Neither calculated nor measured, every value below is a machine-learned model's estimate of what the named method would find. Some random noise has been added.

Within ML-predicted r2SCAN, the segregation energy per atom (most stable interface position minus a position inside the semiconductor) for manganese at an interstitial site at the boundary between Si(110) and a film of Ir2Si (remark: an idealized interface) comes to -2.5 eV.
The ML-predicted r2SCAN data give the solute segregation energy (energy with the dopant at its preferred interface site less that with it in the semiconductor) for a single arsenic atom replacing Si at the buried interface of Sc-covered Si(001) (remark: an idealized interface) as -1.2 eV.
ML-predicted r2SCAN | the Sb_Si substitutional defect at the junction of Cr3Ga (relaxed from COD 1524415) and Si(110) (remark: an idealized interface) | segregation energy (dopant energy at the best interface site minus that inside the semiconductor) | -1.0 eV
For an interstitial hafnium atom at the interface that SiGe(110) forms with V3Pd (remark: an idealized interface), the best-site segregation energy (interface minus semiconductor interior) at the ML-predicted r2SCAN level of theory is -3.3 eV.
In the ML-predicted r2SCAN description of YRh5 (relaxed from COD 1523668) on Si(110) with substitutional gallium on the Si site at the interface (remark: an idealized interface), the segregation energy (negative when the best interface site is more stable than a site inside the semiconductor) is -1.3 eV.
